These calculated values have been blurred a little, so none is exact.

Result for the H–Ga complex (H_i–Ga_Al) in α-Al2O3 (R-3c, #167), approximate DFT-HSE06 level, binding energy of the complex (energy cost of separating the pair) for E_F at midgap: -0.13 eV.
The approximate r2SCAN+rVV10 with HSE06 band edges data give the CBO (ZnAl2S4 relative to Bi12GeO20) for Fd-3m ZnAl2S4(100) on I23 Bi12GeO20(100) as 1.03 eV.
Evaluating the E(impurity at interface) − E(impurity in bulk Ge) for the GaAs/Ge(001) heterojunction with O incorporated interstitially at the interface (1.55×10¹⁴/cm²) (remark: a nearly equal site gives another shift) with approximate DFT-r2SCAN gives -0.03 eV.
Property: metastable (0/-) acceptor level below the conduction band; system: Al on Zr's site next to Al on Zr's site in HfZrO4 (Pc, an ordered alloy) (remark: the host may rearrange around Al_Zr–Al_Zr(0)); approximate DFT-HSE06 value: about 3.6 eV.
Density functional theory with approximate r2SCAN+rVV10 with HSE06 band edges puts the VBO (YOF relative to Ag3AsS4) for the rhombohedral YOF(0001)/orthorhombic Ag3AsS4(010) heterojunction at -1.17 eV.
The value we adopt for the approximate r2SCAN+rVV10 with HSE06 band edges VBO (InGa3N4 relative to BaTe) of the monoclinic InGa3N4(010) [wurtzite (11-20)]/cubic BaTe(100) heterojunction is -0.81 eV.
The approximate r2SCAN+rVV10 with HSE06 band edges VBO (InSe relative to MoTe2) for a bilayer with MoTe2 on top of InSe (remark: this method failed a lab check: barrier for holes) is about -0.74 eV.
At the approximate DFT-r2SCAN level, the E_seg per defect for a Σ13(134) boundary in rhodium decorated with oxygen at interstitial void 2 is -1.26 eV.
The approximate HSE06+SOC result for the VBO (Ge relative to Si0.28125Ge0.71875) of Ge/SiGe (Ge content 71.875%) on Si0.25Ge0.75(001) is about 0.19 eV.
